Values estimated by a neural network for real and hypothetical materials (not first-principles results)

Crystal, Symmetry, System, Theory, Surface energy [J/m^2]
(100)-oriented BaMgBiF surface, P4/nmm, -, ML-r2SCAN+rVV10, 0.75
Cu5Ba2Te7, C2, (112) surface, ML-r²SCAN, 0.31
(111)-oriented TbNi4B8 surface, I4/mmm, -, ML-r²SCAN, 1.98
HfSi, I41md, (001) surface, ML-r²SCAN, 2.05